ML-r²SCAN predicts that amorphous zirconium gallium yttrium oxide (Ga/(Zr+Ga+Y) = 0.38, Y/(Zr+Ga+Y) = 0.06) (remark: a learned potential made the glass) has a zero-frequency dielectric constant of 18.7. ML-r²SCAN predicts that amorphous silicon magnesium phosphorus oxide (Mg/(Si+Mg+P) = 0.2, P/(Si+Mg+P) = 0.16) (remark: a learned potential made the glass) has a zero-frequency dielectric constant of 4.75. ML-r²SCAN gives amorphous Si0.512N0.488:H (16 at.% H, density 2.062 g/cm³) (remark: a learned potential made the glass) a zero-frequency dielectric constant of 6.68. ML-r²SCAN predicts that amorphous zinc indium gallium silicon oxide (In/(Zn+In+Ga+Si) = 0.1, Ga/(Zn+In+Ga+Si) = 0.07, Si/(Zn+In+Ga+Si) = 0.02) (remark: a learned potential made the glass) has a zero-frequency dielectric constant of 12.5. ML-r²SCAN gives amorphous tin zinc zirconium oxide (Zn/(Sn+Zn+Zr) = 0.2, Zr/(Sn+Zn+Zr) = 0.16) (remark: a learned potential made the glass) a zero-frequency dielectric constant of 15.8. ML-r²SCAN predicts that amorphous germanium boron oxide (B/(Ge+B) = 0.26) (remark: a learned potential made the glass) has a zero-frequency dielectric constant of 5.10. ML-r²SCAN predicts that amorphous BaLaBON (25.1 at.% Ba, 19.5 at.% La, 1.9 at.% B, 46 at.% O and 7.5 at.% N) (remark: a learned potential made the glass) has a zero-frequency dielectric constant of 21.3. ML-r²SCAN gives amorphous Sb53S47 (remark: a learned potential made the glass) a zero-frequency dielectric constant of 24.5. ML-r²SCAN gives amorphous aluminum zirconium oxide (Zr/(Al+Zr) = 0.17) (remark: a learned potential made the glass) a zero-frequency dielectric constant of 11.0. ML-r²SCAN predicts that amorphous aluminum hafnium tellurium oxide (Hf/(Al+Hf+Te) = 0.33, Te/(Al+Hf+Te) = 0.05) (remark: a learned potential made the glass) has a zero-frequency dielectric constant of 12.5. ML-r²SCAN predicts that amorphous silicon tellurium aluminum oxide (Te/(Si+Te+Al) = 0.14, Al/(Si+Te+Al) = 0.06) (remark: a learned potential made the glass) has a zero-frequency dielectric constant of 4.92. ML-r²SCAN gives amorphous Si0.635N0.365:H (26 at.% H, density 2.447 g/cm³) (remark: a learned potential made the glass) a zero-frequency dielectric constant of 10.2. ML-r²SCAN gives amorphous Sb–Te–Se (42 at.% Sb, 28 at.% Te and 30 at.% Se) (remark: a learned potential made the glass) a zero-frequency dielectric constant of 39.6. ML-r²SCAN gives amorphous phosphorus bismuth oxide (Bi/(P+Bi) = 0.23) (remark: a learned potential made the glass) a zero-frequency dielectric constant of 9.3. ML-r²SCAN gives amorphous HfMgYON (27.2 at.% Hf, 12.3 at.% Mg, 3 at.% Y, 29.9 at.% O and 27.6 at.% N) (remark: a learned potential made the glass) a zero-frequency dielectric constant of 20.8. ML-r²SCAN predicts that amorphous Te58Si21Sb13Zn8 oxide (remark: a learned potential made the glass) has a zero-frequency dielectric constant of 14.9.